Approximate values from a learned model for known or invented materials

LaAs3O9 (Cc) by ML-r2SCAN meta-GGA -> estimated dE_g^dir/d ln V -0.66 eV
Cu3AuO2 (R-3m) by ML-r2SCAN meta-GGA -> estimated dE_g^dir/d ln V -0.61 eV
Cs7Mo2PO13 (P1) by ML-r2SCAN+U -> estimated dE_g^dir/d ln V -0.66 eV
Sr2Ba2P2O (I4/mmm) by ML-r2SCAN meta-GGA -> estimated dE_g^dir/d ln V 1.98 eV
MnNbO4 (C2/m) by ML-r2SCAN+U -> estimated dE_g^dir/d ln V 1.84 eV
KLi2BN2 (P1) by ML-r2SCAN meta-GGA -> estimated dE_g^dir/d ln V -5.15 eV
MgMo2N4H2 (P-3m1) by ML-r2SCAN+rVV10 -> estimated dE_g^dir/d ln V -0.37 eV
Ca4Ba3H14 (P-62m) by ML-r2SCAN meta-GGA -> estimated dE_g^dir/d ln V -0.21 eV
RbNa7AlSbO8 (Fmm2) by ML-r2SCAN meta-GGA -> estimated dE_g^dir/d ln V -4.94 eV
Pb2Cu(BS3)2 (P2_1/c) by ML-r2SCAN meta-GGA -> estimated dE_g^dir/d ln V 1.40 eV
Lu6MoO12 (R-3) by ML-r2SCAN meta-GGA -> estimated dE_g^dir/d ln V 2.53 eV
Y2Zn2O5 (Pna21) by ML-r2SCAN meta-GGA -> estimated dE_g^dir/d ln V -1.83 eV
C14H13AgF6N5As (P-1) by ML-r2SCAN+rVV10 -> estimated dE_g^dir/d ln V 1.45 eV
MgAs4O8F4 (P1) by ML-r2SCAN+U -> estimated dE_g^dir/d ln V 0.03 eV
Y6CrO12 (R-3) by ML-r2SCAN meta-GGA -> estimated dE_g^dir/d ln V 0.80 eV
CuP4Te3I (Cmce) by ML-r2SCAN+rVV10 -> estimated dE_g^dir/d ln V 0.91 eV
Li2La6O9F2 (Cc) by ML-r2SCAN meta-GGA -> estimated dE_g^dir/d ln V -0.07 eV
Rb3GaAs2 (P2_1/c) by ML-r2SCAN meta-GGA -> estimated dE_g^dir/d ln V -2.82 eV
Cu3Hg2TeS3Cl3 (Pma2) by ML-r2SCAN+rVV10 -> estimated dE_g^dir/d ln V -0.95 eV
Ge27Bi2H21S3N9O6 (C2/m) by ML-r2SCAN+rVV10 -> estimated dE_g^dir/d ln V 1.92 eV
Pb3Cu3(TeO6)(PO4)2 (P321) by ML-r2SCAN meta-GGA -> estimated dE_g^dir/d ln V 0.03 eV
Sb8Se8S3O (Ibam) by ML-r2SCAN+rVV10 -> estimated dE_g^dir/d ln V 1.34 eV
Li6NBr3 (Ibca) by ML-r2SCAN meta-GGA -> estimated dE_g^dir/d ln V -2.40 eV
C7H7NO3Mo (F222) by ML-r2SCAN+rVV10 -> estimated dE_g^dir/d ln V 0.97 eV